Machine-learning estimates, not calculations

Formula  Theory  Remark  Work of separation [J/m²]
Al-ended 211 MAX-structured V₂AlC (0001)/RuAl (110) interface  estimated r²SCAN+rVV10  this method has passed no lab check, and failed one on pairs that react  4.03
P6̄m2 LiPd (0001)/Fd3̄m YNi₂ (111)  estimated r²SCAN+rVV10  -  3.2
R3̄m Bi₄Se₃ (0001)/Pm3̄m TbHg (110)  estimated r²SCAN+rVV10  -  1.85
fluorite-structured CaF₂ (110)/Ga (010) interface  estimated r²SCAN+rVV10  this method failed a lab check: a work of adhesion's change between two substrates  0.38
I4/mmm ZrAl₃ (001)/Fm3̄m CaS (100)  estimated r²SCAN+rVV10  this method failed a lab check: work of separation  1.29
Pmmn CuTe (001)/I4₁/a SrZnF₄ (001)  estimated r²SCAN+rVV10  this method failed a lab check: work of separation  0.25
P63/mcm Ti5Si3(0001) on Fm-3m Li2Se(111)  estimated r²SCAN+rVV10  this method failed a lab check: work of separation  1.36
MnP-structured PdSi (011)/TiN (001) interface  estimated r²SCAN+rVV10  this method has passed no lab check, and failed one on pairs that react  1.65
P63/mmc AuSn(0001) on Pm-3m HoHg(100)  estimated r²SCAN+rVV10  -  3.17
Pbcn V₂C (110)/Fm3̄m Cs₂TeCl₆ (110)  estimated r²SCAN+rVV10  this method failed a lab check: work of separation  1.86
Pnma NiSi (001)/Fdd2 Sr₃As₄ (010)  estimated r²SCAN+rVV10  this method failed a lab check: work of separation  1.28
Fm3̄m LaS (100)/Fm3̄m BaF₂ (110)  estimated r²SCAN+rVV10  this method failed a lab check: work of separation  0.95
P4/mmm TiAlN2(001) [rock salt (100)] on P42/mnm Ti2N(110)  estimated r²SCAN+rVV10  -  3.65
P6222 TaGe2(10-10) on Fm-3m Rb2Se(110)  estimated r²SCAN+rVV10  this method failed a lab check: work of separation  1.02
P3̄m1 PtTe₂ (0001)/I4/mmm La₂O₂Te (101)  estimated r²SCAN+rVV10  this method failed a lab check: work of separation  0.51
Cmcm FeAl₆ (100)/Pnma TiSi (110)  estimated r²SCAN+rVV10  -  2.4
P6/mmm ThIr5(10-10) on Pnma NiGe(101)  estimated r²SCAN+rVV10  -  3.59
I4/mmm SrGa₄ (112)/P4/mmm NbIr (110)  estimated r²SCAN+rVV10  -  3.1
Pnnm FeP₂ (101)/I4̄ Cu₂ZnSnS₄ (100)  estimated r²SCAN+rVV10  -  1.32
Fm3̄m Ir (111)/I4/mcm Mo₅Ge₃ (110)  estimated r²SCAN+rVV10  -  4.66
Fm3̄m HfN (100)/Pm3̄m CuAu₃ (110)  estimated r²SCAN+rVV10  -  2.48
Pm-3m ScPt(110) on Pnma TiSi(210)  estimated r²SCAN+rVV10  -  2.63
I4/mcm Mo₅Ge₃ (100)/Fm3̄m Rh (100)  estimated r²SCAN+rVV10  -  3.82
Pnma SrIn₂O₄ (001)/Fm3̄m SrTe (100)  estimated r²SCAN+rVV10  -  0.85